A fitted model's guesses (not simulated directly).

ML-r2SCAN run on CePt2B2C (101) in No. 139 finished: work function = 2.67 eV
ML-HSE06 + SOC run on Al0.9375Ga0.0625As0.625Sb0.375/In0.6875Al0.3125As0.625Sb0.375 on GaAs(001) (remark: this method failed a lab check) finished: CBM of In0.6875Al0.3125As0.625Sb0.375 relative to Al0.9375Ga0.0625As0.625Sb0.375 = -0.22 eV
ML-HSE06 run on ZnAl6SiP8 in No. 156, P(Zn) defect (remark: further charges may be stable) finished: trap level Et − Ev (0/−) = 1.64 eV
ML-r2SCAN+rVV10 run on Sc5Se5Si2 in No. 12 finished: Drude plasma frequency = 2.29 eV